Estimates, from a fitted model

# ML-estimated θ_D [K]; ML-estimated volume per atom [Å³]
ordered In$_{0.5}$Al$_{0.5}$Bi 160 34
LaCeSi3S (space group P63/mmc) 330 22
Pd$_5$CuP 290 14.3
AlRu$_2$Si 520 12.7
LaCrZn3 250 19.1
Lu$_{0.0144}$Ir$_{0.58}$Rh$_{0.3456}$Se$_2$ 240 18.9
Mo$_3$Ga$_2$C 350 13.7
LaNiAs$_{0.97}$V$_{0.03}$O$_{0.85}$ 270 17.6
TlSrO3 320 14.6
ZnSiMn 430 14.0
SmCoTe$_2$ClS$_6$ 220 24
Lu$_{0.52}$Sc$_{0.48}$MnSi 390 16.8
Yb$_5$Sn$_3$ 190 29
TaSe$_{1.5}$Te$_{0.5}$ 180 23
YbMn$_2$Sn$_2$ 240 22
TaTe$_{1.42}$Se$_{0.58}$ 160 25
ZrAs$_{1.316}$Ge$_{0.084}$Se$_{0.5}$ 340 19.8
Li$_2$Ce$_2$Ni$_{21}$As$_2$P$_8$ 380 12.6
AuS 140 21
La$_3$P$_6$Ru$_3$PtPb 320 19.2
Bi$_{0.1}$La$_{0.9}$Cu$_{0.4}$Te$_2$ 200 30
tetragonal ErAl$_4$Si$_2$Ir (space group P4/mmm) 410 17.4
hexagonal Ho(OK)$_3$ (space group P6$_3$/m) 300 20
Pt$_{0.95}$Pd$_{0.05}$ 240 15.0
Ti3Al0.1Ga0.9 440 16.6
KHgCl2 140 29
TiAl0.6Si0.4Co2 520 12.2
SrGa3Cu2P5 360 18.8
Ti2AlC0.64N0.36 (space group P63/mmc) 720 13.5
Tb$_4$GaCd 200 27
MnAu2C4N4 (space group C2/c) 180 17.5
LaAl$_{0.1}$Ni$_{4.9}$ 370 14.4